Estimates from a network trained on simulations for possibly hypothetical materials

ML-r²SCAN+U gives pyrochlore Yb<sub>2</sub>V<sub>2</sub>O<sub>7</sub> a modulus of rigidity (G) of 102 GPa.
ML-r²SCAN predicts that Y<sub>15</sub>Hf<sub>7</sub>Al<sub>13</sub>C<sub>28</sub> (No. 146) has a modulus of rigidity (G) of 114 GPa.
ML-r²SCAN predicts that FeGe<sub>8</sub>Te<sub>2</sub> (No. 164) has a modulus of rigidity (G) of 35.3 GPa.
ML-r²SCAN predicts that MgRhIn<sub>2</sub> (No. 63) has a modulus of rigidity (G) of 31.1 GPa.
ML-r²SCAN+rVV10 predicts that Fr2Rb4Co2O5 (P42/mnm) has a modulus of rigidity (G) of 10.9 GPa.
ML-r²SCAN+rVV10 predicts that Y<sub>3</sub>Sc<sub>3</sub>Pt<sub>4</sub> (No. 187) has a modulus of rigidity (G) of 19.4 GPa.
ML-r²SCAN predicts that Mg<sub>2</sub>AlTi<sub>9</sub>N<sub>12</sub> (No. 160) has a modulus of rigidity (G) of 193 GPa.
ML-r²SCAN gives Ta<sub>3</sub>Ga<sub>5</sub>B<sub>2</sub> (No. 127) a modulus of rigidity (G) of 91 GPa.